Estimates, from a fitted model

# ML-estimated polycrystalline Poisson's ratio
Ba₀.₉₂Ni₄Sb₁₀.₈Sn₁.₂, 0.26
Al₀.₉₄Pd₀.₀₆C₀.₉, 0.23
Ca3O6Te, 0.27
F₂, 0.27
CdBi₄Se₇, 0.30
La₄Si₃, 0.27
NbH₅, 0.28
Si₂Ru (I4/mmm), 0.24